Estimates, from a fitted model

Columns: ML-estimated Debye temperature [K]; ML-estimated volume per atom [Å³]; ML-estimated Young's modulus [GPa]; ML-estimated linear thermal expansion coefficient [10⁻⁶/K]; ML-estimated melting point [K]
hafnium palladium rhodium fluoride (Hf$_3$PdRh$_6$F$_6$) = 282, 13.8, 154, 10, 1556
Sr-Rh compound SrRh$_3$ = 261, 17.9, 142, 12, 1606
Hf-Pt compound HfPt$_2$ = 243, 16.8, 195, 9, 2415
Ba-Zn compound BaZn = 170, 35, 31.8, 20, 877
Zr-Ni-Sn compound Zr$_{1.91}$Ni$_2$Sn$_{1.09}$ = 359, 17.1, 182, 11, 1686
W-Mo compound W$_{0.96}$Mo$_{0.04}$ = 388, 15.8, 401, 4.7, 3476
gadolinium lanthanum oxide (GdLa$_3$O$_6$) = 356, 16.9, 135, 11, 2450
Sc-Mg-Cu compound Sc$_4$MgCu = 325, 22, 76, 14, 1120